Estimated by a model fitted to DFT

Ta(110) coating on Zr-ended CaZrO3(010) by ML-r2SCAN+rVV10 (remark: this method failed a lab check: a work of adhesion's change between two substrates) => reversible work per unit area to separate the interface into two free surfaces 2.26 J m-2
TiW(100) [Fd-3m] [bcc (100)]/K(110) [Im-3m] by ML-r2SCAN+rVV10 => work per unit area to separate the interface into two free surfaces 0.84 J m-2